Compound & Symmetry & Theory & Reflectance at the dip [%] \\
\hline
Ba6Sr2Pd3Pt2 & R3 & ML-r2SCAN & 32.3 \\
hafnium tantalum telluride HfTaTe$_{4}$ & P$\bar{3}$m1, trigonal & ML-r2SCAN+rVV10 & 23.5 \\